Rough figures, taken from calculations and perturbed at random

Task: estimate the approximate HSE06 result for a tantalum–magnesium defect pair (Ta(Hf)–Mg(Hf)) in HfZrO4 [#7] (ordered alloy phase) (remark: the host may rearrange around Mg_Hf–Ta_Hf(+1)).
Answer: transition level above valence band (+1/0) 0.98 eV

Q: What does approximate HSE06 give for C on Ga's site next to Li on Ga's site in wurtzite GaN [P63mc]?
A: The transition level above valence band (0/-1) is 1.78 eV.

Task: estimate the approximate HSE06 result for C on O's site next to interstitial H in α-Al2O3 [R-3c] (remark: C_O–H_i(+5) may not be converged; the host may rearrange around C_O–H_i(+5)).
Answer: transition level above valence band (+5/+3) 1.13 eV

Q: What does approximate HSE06 give for W on Hf's site next to Zr on Hf's site in monoclinic HfO2 [P21/c]?
A: The transition level above valence band (0/-1) is 5.51 eV.

Task: estimate the approximate HSE06 result for a magnesium–carbon defect pair (Mg(Zr)–C(O)) in baddeleyite (ZrO2).
Answer: transition level above valence band (+4/+2) 2.12 eV